These calculated values have been blurred a little, so none is exact

Crystal; Symmetry; System; Method; Transition level above valence band (+1/0) [eV]
α-quartz SiO2; P3221; B on Si's site next to interstitial Na; approximate HSE06; 0.65